Machine-learning estimates, not calculations

| compound | method | remark | work of separation [J/m²] |
|---|---|---|---|
| CoGe(001) [C2/m]/SnSe(111) [Cmcm] | surrogate r2SCAN+rVV10 | this method failed a lab check: work of separation | 1.9 |
| P63/mmc WSe2(0001) on P4/nmm SmSF(001) | surrogate r2SCAN+rVV10 | - | 0.27 |
| Fm-3m Pt(111) on R-3m PtCoO2(01-12) | surrogate r2SCAN+rVV10 | - | 2.37 |
| CuBS₂(110) [I4̄2d]/YN(100) [Fm3̄m] | surrogate r2SCAN+rVV10 | - | 0.69 |
| Rb₂Se(111) [Fm3̄m]/SrCO₃(100) [Pnma] | surrogate r2SCAN+rVV10 | - | 0.27 |
| Ti₆O(101̄0) [P3̄1c]/Hf₂Ge(112) [I4/mcm] | surrogate r2SCAN+rVV10 | - | 4.22 |
| Be(0001)/CaO(001) interface | surrogate r2SCAN+rVV10 | this method failed a lab check: a work of adhesion's change between two substrates | 0.68 |
| Ti₂C(100) [Fd3̄m]/NbN(100) [Fm3̄m] | surrogate r2SCAN+rVV10 | - | 4.62 |
| Pd₃S(110) [Cmcm]/RbLaSe₂(101̄4) [R3̄m] | surrogate r2SCAN+rVV10 | this method failed a lab check: work of separation | 1.25 |
| ZnSe(100) [F4̄3m]/InP(100) [F4̄3m] | surrogate r2SCAN+rVV10 | - | 1.97 |
| R-3m Tl2O(0001) on P-3m1 SrZn2P2(0001) | surrogate r2SCAN+rVV10 | - | 0.51 |
| I-43d Y2C3(100) on Pm-3m CsPbCl3(110) | surrogate r2SCAN+rVV10 | this method failed a lab check: work of separation | 1.09 |
| Ni₃Sn₄(100) [C2/m]/TaN(101̄0) [P6̄2m] | surrogate r2SCAN+rVV10 | - | 3.86 |
| YCu₅(0001) [P6/mmm]/FeAl₃Si₂(001) [Pbcn] | surrogate r2SCAN+rVV10 | - | 3.4 |
| Ni(100) [Fm3̄m]/HoTl(100) [Pm3̄m] | surrogate r2SCAN+rVV10 | - | 3.69 |
| NdTe(100) [Fm3̄m]/LaCuOS(001) [P4/nmm] | surrogate r2SCAN+rVV10 | this method failed a lab check: work of separation | 1.33 |
| NiSi₂(111) [Fm3̄m]/BaCu₂O₂(100) [I4₁/amd] | surrogate r2SCAN+rVV10 | this method failed a lab check: work of separation | 1.19 |
| Cmc21 MoP2(010) on Pnma NdBO3(101) | surrogate r2SCAN+rVV10 | this method failed a lab check: work of separation | 0.6 |
| Pnma CaZrO3(010) on Pnma Sb2S3(100) | surrogate r2SCAN+rVV10 | - | 0.56 |
| I41/amd MoB(001) on P4/nmm SrHCl(001) | surrogate r2SCAN+rVV10 | this method failed a lab check: work of separation | 0.41 |
| Pt(111) [Fm3̄m]/AgGaS₂(103) [I4̄2d] | surrogate r2SCAN+rVV10 | this method failed a lab check: work of separation | 2.3 |
| NbN(101̄0) [P6̄m2]/HfN(100) [Fm3̄m] | surrogate r2SCAN+rVV10 | - | 2.7 |
| Fm-3m Au(100) on P21/m MoTe2(001) | surrogate r2SCAN+rVV10 | - | 1.03 |
| ScPt(110) [Pm3̄m]/NdCd(111) [Pm3̄m] | surrogate r2SCAN+rVV10 | - | 2.13 |